Estimates, from a fitted model

Columns: ML-estimated Young's modulus [gigapascals]; ML-estimated Debye temperature [K]; ML-estimated thermal conductivity [W/(cm K)]; ML-estimated formation enthalpy [eV/atom]; ML-estimated bulk modulus [GPa]
ZrN₀.₅₆₁C₀.₃₇₄ is 401, 639, 0.49, -1.62, 230
Hf-Zr-Co-Ru compound HfZrCoRu₃ (No. 225) is 206, 320, 0.16, -0.52, 220
Tb₀.₅₃₃₆Er₀.₁₃₃₄Yb₀.₆₆₇Lu₀.₆₆₇Si₂O₇ is 189, 477, 0.040, -3.53, 150
TiZrMoC3 is 442, 737, 0.18, -0.75, 250
Ru0.98Ir0.02O2 is 275, 574, 0.32, -1.07, 280
Ni₆P (nickel phosphide) is 202, 418, 0.25, -0.26, 210
HfN0.3196C0.6204 is 463, 547, 0.49, -1.46, 260
Ti₂Nb₈C₉N is 461, 741, 0.25, -0.81, 280